Learned estimates of DFT results for possibly hypothetical materials

At the ML-DFT (r2SCAN) level, SmZnAsO(001) surface (space group P4/nmm) shows a surface formation energy of 0.92 J m⁻².
According to ML-r2SCAN+rVV10, the (10-10) surface of KBaPdTaO6 (space group P63mc) has a surface formation energy of 1.37 J m⁻².
At the ML-DFT (r2SCAN) level, InNb₃O₉(001) surface (space group C2/c) shows a surface formation energy of 0.65 J m⁻².
At the ML-DFT (r2SCAN) level, Sc₃Ag(101̄1) surface (space group P6₃/mmc) shows a surface formation energy of 1.33 J m⁻².
According to ML-r2SCAN+rVV10, Pr₃SbTe₂(105) surface (space group Immm) has a surface formation energy of 0.71 J m⁻².
At the ML-DFT (PBEsol) level, ZrReAl₂(110) surface (space group Pnma) shows a surface formation energy of 2.03 J m⁻².
According to ML-DFT (r2SCAN), the (100) surface of La2Ti2SiO9 (space group C2/m) has a surface formation energy of 0.99 J m⁻².
At the ML-DFT (r2SCAN) level, Pt₁₃S₂(001) surface (space group P1̄) shows a surface formation energy of 0.68 J m⁻².
According to ML-DFT (r2SCAN), the (301) surface of Co8Si (space group I4/mmm) has a surface formation energy of 2.20 J m⁻².
At the ML-r2SCAN+rVV10 level, Cd₂TiO₄(211) surface (space group I4/mmm) shows a surface formation energy of 1.17 J m⁻².
According to ML-DFT (r2SCAN), the (211) surface of ZrBi2 (space group I4/mcm) has a surface formation energy of 0.80 J m⁻².
At the ML-DFT (r2SCAN) level, KCuMgSiTe₄(210) surface (space group Pna2₁) shows a surface formation energy of 0.24 J m⁻².
According to ML-DFT (r2SCAN), Sc₇MoN₈(110) surface (space group Fm3̄m) has a surface formation energy of 2.46 J m⁻².
At the ML-DFT (r2SCAN) level, Mg₇VO₂(O₂)₇(010) surface (space group Cm) shows a surface formation energy of 1.00 J m⁻².
According to ML-DFT (r2SCAN), LaY₂Co₄Ga₂(201̄) surface (space group C2/m) has a surface formation energy of 1.23 J m⁻².
According to ML-DFT (r2SCAN), Li₂CuAsSe₄(001) surface (space group I4̄) has a surface formation energy of 0.36 J m⁻².